Crystal; Space group; Functional; E_ads(H) from HSE06+D4 [eV]
tetragonal SmN2Ge2 (0 0 1); I4/mmm, No. 139; an ML model of the study of adsorption in HSE06+D4 (starting from r²SCAN's structures); -0.49